* amorphous Ge3Se92Te5: ML-r2SCAN (remark: a learned potential made the glass) DC dielectric constant 9
* a-Si0.15As0.24Se0.61: ML-r2SCAN (remark: a learned potential made the glass) DC dielectric constant 8
* a-Zr0.84Mg0.16O1.84: ML-r2SCAN (remark: a learned potential made the glass) DC dielectric constant 23
* a-Nb0.86Mg0.14O2.29: ML-r2SCAN (remark: a learned potential made the glass) DC dielectric constant 22
* a-Zn0.53N0.36H0.11 (density 2.346 g/cm³): ML-r2SCAN (remark: a learned potential made the glass) DC dielectric constant 14
* a-Ba0.68Si0.16Y0.16O1.24: ML-r2SCAN (remark: a learned potential made the glass) DC dielectric constant 16
* amorphous tungsten aluminum lutetium oxynitride (Al/(W+Al+Lu) = 0.22, Lu/(W+Al+Lu) = 0.17, N/(N+O) = 0.07): ML-r2SCAN (remark: a learned potential made the glass) DC dielectric constant 10
* a-Ge0.58B0.1Te0.32: ML-r2SCAN (remark: a learned potential made the glass) DC dielectric constant 24
* a-Zr0.63Si0.3Ti0.07O2: ML-r2SCAN (remark: a learned potential made the glass) DC dielectric constant 16
* a-Al0.5Si0.34Zr0.16O1.75: ML-r2SCAN (remark: a learned potential made the glass) DC dielectric constant 8
* a-Si0.43Al0.38B0.19O1.72: ML-r2SCAN (remark: a learned potential made the glass) DC dielectric constant 4.9
* a-Si0.59Ga0.41O1.79: ML-r2SCAN (remark: a learned potential made the glass) DC dielectric constant 5.9